# Values estimated by a neural network for known or invented materials (not calculations)

Mg3Zr4AlSbAu3 (P4mm) by ML-r²SCAN -> Drude plasma frequency 3.45 eV
melt-quenched amorphous Te-As-P-Sb (24 at.% As, 12 at.% P and 7 at.% Sb, balance Te) by ML-r2SCAN with HSE06's shift (remark: a learned potential made the glass; this method failed a lab check) -> estimated Tauc gap 0.61 eV
bilayer BiS2 by ML-r2SCAN+rVV10 (remark: this method failed a lab check) -> separation energy per unit area 0.374 J m-2
ErMg10Ag4 (#31), neutral Mg monovacancy (V_Mg), under magnesium-rich conditions by ML-r²SCAN -> ΔEf 0.86 eV